Estimated by a model fitted to DFT

4H-SiC, Sr dopant on a C site next to a Ti dopant on a Si site (SrC–TiSi) by surrogate HSE => binding energy (positive if they attract) (Sr_C(-2) + Ti_Si(0) → Sr_C–Ti_Si(-2)) 0.91 eV
HfO2 in P21/c, Au migration by the interstitial mechanism, monoclinic, charge +1 by surrogate r²SCAN => migration barrier 2.5 eV
Al2O3 in C2/m, W hopping between interstitial positions, θ-phase, net charge +6 by ML-predicted r²SCAN => migration barrier 2.5 eV
alpha-quartz SiO2 in P3_221, Be dopant on a Si site next to a P dopant on an O site (BeSi–PO) by estimated HSE (remark: shallow levels aren't counted) => transition level above valence band (-2/-3) 6.35 eV